{"compound": "monoclinic copper diphosphide", "space_group": "P21/c", "system": "(100)-oriented surface", "method": "ML-r²SCAN+rVV10", "ionization energy [eV]": 4.19}
{"compound": "amorphous titanium zinc tin oxide (Zn/(Ti+Zn+Sn) = 0.43, Sn/(Ti+Zn+Sn) = 0.12)", "method": "ML-DFT (r2SCAN)", "remark": "a learned potential made the glass", "static dielectric constant": 20.9}
{"compound": "hexagonal La5InAl5", "space_group": "P-6m2", "method": "ML-DFT (r2SCAN)", "shear modulus [GPa]": 29.4}
{"compound": "α-magnesium orthogermanate", "method": "ML-HSE06, on the structure from r²SCAN+U", "electronic permittivity in HSE06": 2.91}
{"compound": "Au2TiAl", "space_group": "Pmmn", "method": "ML-DFT (r2SCAN)", "shear modulus [GPa]": 37.1}
{"compound": "hexagonal silver", "space_group": "P63/mmc", "system": "Ti in dilute solid solution", "method": "ML-DFT (r2SCAN)", "heat of solution from its element [eV]": 0.63}
{"compound": "rhombohedral SrMg2In4Al", "space_group": "R-3m", "method": "ML-DFT (r2SCAN)", "plasma frequency [eV]": 5.72}
{"compound": "interface between crystalline Nb3HfC4 and a-ZrO2", "method": "ML-DFT (r2SCAN)", "remark": "a learned potential made the glass; this method failed a lab check", "effective work function [eV]": 4.00}
{"compound": "CaRh2Se4", "space_group": "Pnma", "system": "Se on Rh's site", "method": "ML-DD-RSH-CAM", "remark": "further charges may be stable", "transition level above valence band (+1/0) [eV]": 0.48}
{"compound": "hexagonal Sr2RhTeO6", "space_group": "P6322", "system": "(21-31)-oriented surface, from the bulk band edges", "method": "ML-hybrid DFT (HSE06)", "ionization energy [eV]": 5.14}
{"compound": "HfMg4In", "space_group": "Cmmm", "method": "ML-DFT (r2SCAN)", "plasma frequency [eV]": 4.16}
{"compound": "trigonal LiTb3Ir2", "space_group": "P-3m1", "system": "(01-13)-oriented surface", "method": "ML-DFT (r2SCAN)", "surface energy [J/m2]": 1.13}
{"compound": "amorphous germanium yttrium oxide (Ge0.93Y0.07O1.965)", "method": "an ML model of a learned potential", "density [g/cm³]": 3.31}
{"compound": "C20H36F2CuN12O8", "space_group": "P-1", "method": "ML-r²SCAN+rVV10", "estimated band gap [eV]": 1.80}
{"compound": "Ge0.46875Si0.53125–Si0.03125Ge0.875Sn0.09375 heterointerface grown on Si(001)", "method": "ML-HSE06 with spin–orbit coupling", "remark": "this method failed a lab check", "electron barrier from the first layer into the second [eV]": 0.12}
{"compound": "cubic RbAg", "space_group": "Fm-3m", "method": "ML-GW (G0W0 from HSE06)", "estimated band gap [eV]": 2.12}
{"compound": "cubic lanthanum tristannide (110)/antifluorite lithium oxide (111) stack", "method": "ML-r²SCAN+rVV10", "remark": "this method failed a lab check", "work of separation [J/m²]": 0.54}
{"compound": "orthorhombic Ca5SrAu6", "space_group": "Cmmm", "method": "ML-DFT (r2SCAN)", "estimated band gap [eV]": 0.00}
{"compound": "a-TaSiYON (14 at.% Ta, 13 at.% Si, 7.2 at.% Y, 54 at.% O and 11.8 at.% N)", "method": "ML-hybrid DFT (HSE06)", "remark": "a learned potential made the glass", "estimated gap with tail states [eV]": 3.97}
{"compound": "triclinic Nb7S30", "space_group": "P1", "method": "ML-DFT (r2SCAN)", "electronic permittivity by r2SCAN": 6.35}
{"compound": "orthorhombic CoFe3O2", "space_group": "Fmm2", "system": "(001)-oriented surface", "method": "ML-RPBE", "adsorption energy of CH3 by RPBE [eV]": 0.69}
{"compound": "trigonal MnSi4Ni20Os2O36", "space_group": "P-3m1", "method": "ML-r²SCAN+U", "mean electron mass [m_e]": 5.4}
{"compound": "a-S-Sb-Te (17 at.% Sb and 12 at.% Te, balance S)", "method": "ML-r²SCAN+D3", "remark": "a learned potential made the glass", "estimated gap without tail states [eV]": 1.34}
{"compound": "CsYZnTe3", "space_group": "Cmcm", "method": "ML-r²SCAN and r²SCAN+rVV10", "electronic permittivity": 6.06}
{"compound": "a-Se-As-Pb (17 at.% As and 15 at.% Pb, balance Se)", "method": "an ML model of a learned potential", "density [g/cm³]": 4.74}
{"compound": "NbSb2Se6", "space_group": "P-6", "method": "ML-r²SCAN+rVV10", "estimated band gap [eV]": 0.00}
{"compound": "monoclinic HgZn2Se3", "space_group": "Cc", "system": "Cl_Se defect", "method": "ML-r²SCAN+rVV10 with HSE06 band edges", "remark": "further charges may be stable", "transition level above valence band (0/-1) [eV]": 1.52}
{"compound": "Mn10Zn3Cl4O16", "space_group": "Fmmm", "method": "ML-r²SCAN+U", "hole mass [m_e]": 3.8}
{"compound": "orthorhombic MgCd2O3", "space_group": "Cmcm", "system": "temperature: 300", "method": "ML-DFT (r2SCAN)", "mean lattice thermal conductivity with one isotope of each element at 300 K by the Boltzmann equation in r2SCAN [W/(m K)]": 11.5}
{"compound": "monoclinic AgRuAlF7", "space_group": "P2/c", "method": "ML-r²SCAN+rVV10", "energy of formation [eV/atom]": -2.52}
{"compound": "ZnSc2Rh9", "space_group": "R-3m", "system": "(01-18) surface", "method": "ML-DFT (r2SCAN)", "work function [eV]": 4.43}
{"compound": "cadmium sulfide (0001)/erbium dihydride interface", "method": "ML-r²SCAN with HSE06 band edges", "remark": "this method failed a lab check; 4f levels left out", "electron barrier [eV]": -0.29}